Within ML-r2SCAN shifted to the HSE06 gap, ordered Na1.5Li0.5HfF6 in P4_2/mnm is found to have a no(589 nm) of 1.44.

La4C3 in I-43d (at 300 K) was studied in ML-r²SCAN, where its percentage of lattice thermal conductivity from wave-like tunnelling equals 22.4.

the Ru-Ag-Zr compound RuAgZr4 in I4/mcm was studied in ML-r²SCAN, where its ρ0λ along the best axis equals 13.8 ×10⁻¹⁶ Ω m².

Pnma dinickel silicide (001) grown on P-3m1 zirconium ditelluride (0001) was studied in ML-r2SCAN+rVV10, where its shortest interfacial contact distance equals 2.47 Å.

RbInMo2O8 (rubidium indium molybdate) in P-3m1 was studied in ML-r²SCAN, where its universal elastic anisotropy (AU) equals 1.32.

Within ML-r2SCAN+rVV10, a (012) slab of ordered Ba0.5Sr0.5Cu2Te2 in P2_1/m is found to have a predicted surface bandgap Eg of 0.67 eV.

ZrOsIr6 in P4/mmm was studied in ML-r²SCAN, where its SOC-corrected cohesive energy equals 6.86 eV atom⁻¹.

Within ML-r2SCAN+rVV10 shifted to the HSE06 gap, Ge1 In4 O3 S1 Se1 in Pmn2_1 is found to have a photovoltaic efficiency limit of a 0.5 μm film from direct optical transitions of 18.6 %.

GeCuNi in P-6m2 was studied in ML-r²SCAN, where its worst-axis ρ0λ equals 10.7 ×10⁻¹⁶ Ω m².

ScHfIrPt in F-43m was studied in ML-r²SCAN, where its Fermi velocity vF (rms) equals 6.64 ×10⁵ m/s.

Within ML-r²SCAN, TiAgZn in Cmcm is found to have a density of states at the Fermi level of 0.435 per eV per atom.

Within ML-r2SCAN with spin–orbit coupling, B14 Cl4 H22 N4 in P-1 is found to have a valence-band linear Rashba/Dresselhaus spin-splitting coefficient of 0.0000 eV Å.